None of the values below was calculated or measured; each is a machine-learned estimate of what the named method would yield. Some random noise has been added.

Based on ML-HSE, the binding energy (positive if they attract) (between neutral defects) for the Hf–Se complex (Hfᵢ–Se_Si) in zinc-blende Si₀.₅Ge₀.₅ (an ordered alloy) is estimated at 1.8 eV.
Applied to a complex of substitutional H and substitutional Sr in Si (silicon), ML-HSE gives the binding energy of the complex for neutral pair from neutral constituents (> 0 is attractive) as about 3.07 eV.
Note on diamond-cubic Ge (Fd-3m) containing a single nickel interstitial attached to the vacancy-dopant cluster SeV (remark: all defects neutral): interstitial-to-cluster binding energy with ML-HSE is 3.3 eV.
The ML-HSE functional places the binding energy (positive means attraction) for neutral pair from neutral constituents for interstitial tantalum adjacent to germanium-site cadmium in zinc-blende Si0.5Ge0.5 (ordered alloy) at about 2.0 eV.
For the binding energy E_b (neutral defects, isolated defects minus complex) for the (Oᵢ + Ag_Ge) complex in Ge, the ML-HSE value is 0.40 eV.
If ML-HSE is used for a pair made of an interstitial Ta atom and an interstitial Nb atom in zincblende SiGe (an ordered alloy), the resulting binding energy of the complex for neutral pair from neutral constituents (isolated defects minus complex) is 0.8 eV.
The table lists the ML-HSE binding energy (neutral pair from neutral constituents, > 0 is attractive) for an interstitial aluminum atom neighboring a boron atom occupying a germanium lattice site in zinc-blende SiGe (F-43m, ordered alloy phase) as about 1.5 eV.
For the interstitial trapping energy for the C_i defect attached to a single Bi2V defect in diamond cubic Si (Fd3̄m, cubic) (remark: all defects neutral), the ML-HSE value is 3.10 eV.
System: a complex of F replacing Ge and Ba replacing Si (FGe–BaSi) in zinc-blende Si₀.₅Ge₀.₅ (No. 216, an ordered alloy); functional: ML-HSE; pair binding energy for neutral defects (energy released on pairing): 3.6 eV.
As for interstitial Pt next to interstitial W in diamond cubic Si (Fd-3m), the E_b (positive = bound) for neutral pair from neutral constituents with ML-HSE comes out at about 1.0 eV.
At the ML-HSE level, the binding energy E$_b$ (neutral defects, positive if bound) for a pair made of an Ag dopant on a Ge site and a Cd dopant on a Ge site in zinc blende SiGe (ordered alloy) is 0.7 eV.
For a nearest-neighbor Auᵢ–Sr(Ge) pair in zinc-blende SiGe (alloy with ordered site occupancy), ML-HSE gives the binding energy (positive if they attract) (between neutral defects) as 2.5 eV.
Note that the ML-HSE binding energy of the complex (neutral pair from neutral constituents, isolated defects minus complex) for a defect pair of a substitutional Re atom and a substitutional P atom (Re_{Ge}–P_{Ge}) in germanium is about 1.9 eV.
[ML-HSE] The trap binding energy (last interstitial only, all species neutral, positive if trapped) for a single zirconium interstitial held at the vacancy-centred Al2V cluster in diamond cubic Si (Fd-3m) is 2.1 eV.
ML-HSE binding energy (positive if they attract) (between neutral defects) for a substitutional gold impurity at the silicon site next to a substitutional zinc impurity at the germanium site in zinc-blende Si0.5Ge0.5 (F-43m, ordered mixed crystal): about 0.7 eV.
